Machine-learning estimates for possibly hypothetical materials (not simulated directly)

Calculations on a vacancy on the Se sublattice (VSe) in SrYAsSe (R3m) (optimal growth conditions for forming the defect) with ML-r²SCAN+rVV10 with HSE06 band edges (remark: further charges may be stable) yield a defect formation enthalpy with the Fermi energy at midgap of 0.11 eV.